In addition, the ML-estimated electrical resistivity of CsLi4Ga2As2Ru2 is 280 μΩ cm.